These calculated values have been blurred a little, so none is exact

Q: What does approximate HSE06 give for Sr on Hf's site next to Ta on Hf's site in HfO2 [Pca21] (remark: Sr_Hf–Ta_Hf(-7) may not be converged; some electrons of Sr_Hf–Ta_Hf(-7) may be the host's own; some electrons of Ta_Hf(-5) may be the host's own; Ta_Hf(-5) may not be converged)?
A: The association energy for Sr_Hf(-2) + Ta_Hf(-5) → Sr_Hf–Ta_Hf(-7) is -0.89 eV.